Y$_{4}$Co$_{6}$CuGe$_{8}$Mo (201) in Ima2, #46 by ML-DFT (r2SCAN) → specific surface energy 1.47 J m-2
Ta$_{4}$As$_{3}$ (001) in C2/m, #12 by ML-r2SCAN+rVV10 → specific surface energy 1.52 J m-2
Al$_{2}$IrZn$_{2}$ (001) in I4/mmm, #139 by ML-DFT-PBEsol → specific surface energy 0.92 J m-2
cubic antiperovskite Ca$_{3}$PN (221) by ML-r2SCAN+rVV10 → specific surface energy 1.18 J m-2
VCoNd$_{2}$O$_{6}$ (111) in P2$_{1}$/c, #14 by ML-DFT (r2SCAN) → specific surface energy 1.18 J m-2
LaSrON (001) in I4$_{1}$22, #98 by ML-DFT (r2SCAN) → specific surface energy 0.62 J m-2
Ga$_{4}$Mg$_{2}$Pd (107) in I4/mmm, #139 by ML-DFT (r2SCAN) → specific surface energy 0.85 J m-2
K4SnSe4 in P-421c, (001) surface by ML-r2SCAN+rVV10 → specific surface energy 0.31 J m-2